These calculated values have been blurred a little, so none is exact.

We consider Ba on Zr's site in monoclinic ZrO2 (P21/c) (remark: the host may rearrange around Ba_Zr(+1); a lower state of Ba_Zr(+1) may be missing; the host may rearrange around Ba_Zr(0)), for which the approximate HSE06 ε(+1/0) − Ev is 0.5 eV.
Here the ε(−4/−5) − Ev for the Ta-N pair (Ta_Hf–N_O) in ordered Hf₀.₅Zr₀.₅O₂ (#7, ordered alloy phase) (remark: some electrons of N_O–Ta_Hf(-4) may be the host's own; some electrons of N_O–Ta_Hf(-5) may be the host's own; N_O–Ta_Hf(-5) may not be converged) is given by approximate r2SCAN as about 4.5 eV.
Result for O on C's site next to P on Si's site in 3C-SiC (F-43m), approximate r2SCAN level, ε(+3/+2) − Ev: -0.33 eV.
For an oxygen divacancy (V_O–V_O) in wurtzite beryllium oxide (#186), the ε(+2/+1) − Ev at the approximate r2SCAN level of theory is 3.6 eV.
We report the approximate HSE06 ε(0/−1) − Ev for the vacancy-Zn pair (V_O–Zn_Cu) in cuprite (cuprous oxide) as 2.50 eV.
Result for the Zr-Si pair (Zr_La–Si_La) in hexagonal lanthanum oxide (remark: the host may rearrange around Si_La–Zr_La(0)), approximate HSE06 level, ε(+2/0) − Ev: about 4.32 eV.
Next is the N-N pair (N_O–N_O) in rutile tin dioxide, where approximate HSE06 puts the ε(0/−1) − Ev at about 2.6 eV.
The ε(+3/+1) − Ev for the N-F pair (N_O–F_O) in cubic yttrium oxide (#206), according to approximate r2SCAN, is 0.01 eV.
What does approximate PBE0 give for the ε(+2/+1) − Ev of the Li-In pair (Li_Ga–In_Ga) in monoclinic gallium oxide (remark: the host may rearrange around In_Ga–Li_Ga(+2); the host may rearrange around In_Ga–Li_Ga(+1))? 1.1 eV.
In this work, the ε(+1/0) − Ev for a Ca dopant on an Al site in wurtzite aluminum nitride at the approximate HSE06 level is 0.78 eV.
Evaluating the ε(0/−1) − Ev for the Sn-N pair (Sn_C–N_C) in cubic diamond (carbon) with approximate r2SCAN gives 3.2 eV.
Checked the approximate r2SCAN ε(0/−2) − Ev for the Sr-F pair (Sr_La–F_O) in hexagonal lanthanum oxide and got 4.46 eV.
For the Ti-N pair (Ti_Zr–N_O) in monoclinic zirconia, the ε(−1/−2) − Ev at the approximate PBE0 level of theory is 4.8 eV.
The ε(+2/0) − Ev that approximate r2SCAN assigns to the Y-C pair (Y_Zr–C_O) in monoclinic zirconia (#14) is 2.24 eV.
